YTmAl2V2O11 in R3
functional: ML-r²SCAN
electronic dielectric permittivity εel (r2SCAN meta-GGA): 4.69

GeSn2F6 in Pmn21
functional: ML-r²SCAN
electronic dielectric permittivity εel (r2SCAN meta-GGA): 3.12

orthorhombic Pr2HfS5 in Pnma, orthorhombic
functional: ML-HSE
ion-clamped dielectric constant: 7.43

monoclinic Ca2LuNbO6 in P21/c, monoclinic
functional: ML-r²SCAN
ion-clamped dielectric constant: 4.36

K3Ba3Mn6CuO15 in R3m
functional: ML-HSE
ion-clamped dielectric constant: 4.16

monoclinic CsMn2Br5 in P21/m, monoclinic
functional: ML-r²SCAN
ion-clamped dielectric constant: 3.38

tetragonal AlNiMoO6 in P42nm, tetragonal
functional: ML-r2SCAN+U and HSE06
ion-clamped dielectric constant: 7.42

monoclinic Zn4GaAlAs2Se4 in Pm, monoclinic
functional: ML-r²SCAN
ion-clamped dielectric constant: 7.29

orthorhombic Hf2V4O9 in C2221, orthorhombic
functional: ML-HSE06, on the structure from r2SCAN+U
ion-clamped dielectric constant: 6.27

monoclinic CaGeV2O8 in P21/m, monoclinic
functional: ML-HSE
ion-clamped dielectric constant: 3.74

hexagonal NaAg3Ge2O6 in P6322, hexagonal
functional: ML-PBE0
ion-clamped dielectric constant: 4.57

tetragonal CsBrF in I4/mmm, tetragonal
functional: ML-HSE
ion-clamped dielectric constant: 2.76

tetragonal SrCaLa2Y2Te8 in P41212, tetragonal
functional: ML-HSE
ion-clamped dielectric constant: 6.82

AgNbOF4 in P4/n
functional: ML-r2SCANh
ion-clamped dielectric constant: 2.78

orthorhombic CaAlO(BO3) in Pccn, orthorhombic
functional: ML-r²SCAN
ion-clamped dielectric constant: 2.64

NaZnN in P4/nmm
functional: ML-HSE
ion-clamped dielectric constant: 5.13

tetragonal Fr2SnCl6 in P41212, tetragonal
functional: ML-r2SCAN and r2SCAN+rVV10
ion-clamped dielectric constant: 2.89

triclinic SrCaMg7GaNi2O13 in P1, triclinic
functional: ML-HSE
ion-clamped dielectric constant: 3.96

SrNiRuO4 in Imma
functional: ML-r2SCAN+U and HSE06
ion-clamped dielectric constant: 4.75

SrMg2FeSi4O12 in C2
functional: ML-r2SCAN+U and HSE06
ion-clamped dielectric constant: 2.87

orthorhombic dysprosium indate in Pmmm, orthorhombic
functional: ML-r²SCAN
ion-clamped dielectric constant: 4.25

cubic Ag4Bi4Se7S in Fd-3m, cubic
functional: ML-HSE
ion-clamped dielectric constant: 15.6

Mg2Si2H2Pb2O9 in P1
functional: ML-r²SCAN
ion-clamped dielectric constant: 3.47

BaLiCdAuS4 in R3m
functional: ML-r2SCAN and r2SCAN+rVV10
ion-clamped dielectric constant: 6.21

monoclinic Ag2CdSiS2Se2 in C2, monoclinic
functional: ML-r²SCAN
electronic dielectric permittivity εel (r2SCAN meta-GGA): 6.44

tetragonal Ca3Ag3SbAs2 in P-421c, tetragonal
functional: ML-r²SCAN
electronic dielectric permittivity εel (r2SCAN meta-GGA): 14.8

Ca2ScMoO6 in R-3
functional: ML-HSE
ion-clamped dielectric constant: 4.76

NiAs2N4 in P42/mbc
functional: ML-HSE06, on the structure from r2SCAN
ion-clamped dielectric constant: 5.51

triclinic TaCrHO5 in P-1, triclinic
functional: ML-r²SCAN
ion-clamped dielectric constant: 5.44

trigonal WAuSeO5 in P321, trigonal
functional: ML-PBE0
ion-clamped dielectric constant: 4.43

BeFe6Ge9Sb6As2 in P42/nmc
functional: ML-HSEsol
ion-clamped dielectric constant: 23.2

monoclinic F4O3As2 in P21/m, monoclinic
functional: ML-r²SCAN
electronic dielectric permittivity εel (r2SCAN meta-GGA): 2.42